## ScTaCo$_2$Sb$_2$ (Pmn2$_1$)
ML-DFT-r2SCAN results
bulk modulus B$_0$: 147 GPa

## Na$_2$Pd$_3$O$_7$ (P-1)
ML-DFT-r2SCAN results
bulk modulus B$_0$: 80 GPa